Estimated by a model fitted to DFT

| Compound | Symmetry | Case | Method | Remark | Result |
|---|---|---|---|---|---|
| α-Al2O3 | - | K_Al-V_O pair | ML-predicted HSE06 | shallow levels aren't counted | transition level above valence band (-1/-2) 5.72 eV |
| β-Ga2O3 | C2/m | Ta occupying one Ga site in the first coordination shell of a vacant Ga site | ML-HSE06 | - | charge-conserving binding energy for Ta_Ga(+2) + v_Ga(-1) → Ta_Ga–v_Ga(+1) 1.4 eV |
| cubic diamond (C) | - | complex of an extra, interstitial C atom and interstitial Co | surrogate HSE06 | shallow levels aren't counted | ε(0/-1) − E_V 3.57 eV |
| alpha-quartz GeO2 | P3121 | Be_Ge-N_O complex | ML-estimated HSE06 | - | binding energy evaluated at the host's own trapped hole's level 3.66 eV |
| h-BN | P63/mmc | C on B's site next to Ga on B's site | ML-predicted HSE06 | shallow levels aren't counted | energy of the +1/0 transition above the valence band top 3.71 eV |
| Cu2O | - | mobile interstitial Ta [+1], cuprite | surrogate r2SCAN | - | migration enthalpy 0.97 eV |
| HfO2 | Pca21 | Lu on Hf's site next to interstitial Be | ML-estimated HSE06 | - | complex binding energy, Lu_Hf(0) + Be_i(+2) → Lu_Hf–Be_i(+2) 0.24 eV |
| w-AlN | - | nearest-neighbour pair of the N-on-Al substitution and the Fe-on-Al substitution | ML-estimated HSE06 | shallow levels aren't counted | transition level above valence band (-2/-3) 4.12 eV |
| HfZrO4 | Pc | substitutional iron on the zirconium sublattice paired with the oxygen vacancy, an ordered alloy | surrogate HSE06 | - | neutral complex dissociation energy 4.78 eV |
| Si | Fd-3m | substitutional C on the Si sublattice diffusing with a Si vacancy in the +1 charge state, diamond-cubic | ML-estimated r2SCAN | - | migration enthalpy 2.68 eV |
| α-quartz SiO2 | - | single Ge atom replacing Si paired with one Si atom in place of a host O atom at nearest-neighbour distance | ML-HSE06 | - | energy released by the reaction Ge_Si(0) + Si_O(+1) → Ge_Si–Si_O(+1) 2.14 eV |
| wurtzite GaN | P63mc | Fe on Ga's site next to Ta on Ga's site | surrogate HSE06 | - | energy lowering upon pairing, Fe_Ga(-1) + Ta_Ga(+1) → Fe_Ga–Ta_Ga(0) 0.92 eV |
| monoclinic ZrO2 | P21/c | 1NN complex of W at a site normally held by Zr with In occupying one Zr site | ML-estimated HSE06 | - | binding energy for In_Zr(-1) + W_Zr(+2) → In_Zr–W_Zr(+1) 0.6 eV |
| InGaZnO4 | P2/m | O vacancy next to interstitial Cr, an ordered alloy | surrogate HSE06 | shallow levels aren't counted | position of the +1/0 level above the VBM 2.86 eV |
| zinc-blende GaAs | - | Cu on Ga's site next to interstitial O | ML-predicted HSE06 | shallow levels aren't counted | thermodynamic charge transition level (0/-1) from the valence band 0.26 eV |
| zinc-blende InP | - | C_In substitution paired with a Ga atom occupying an In site | ML-predicted HSE06 | - | binding energy (positive if they attract) (C_In(-1) + Ga_In(0) → C_In–Ga_In(-1)) 0.01 eV |